Os(0001) deposited on rock salt-type SrO(001) was studied in ML-r2SCAN+rVV10 (remark: this method failed a lab check), where its work of separation equals 0.96 J/m².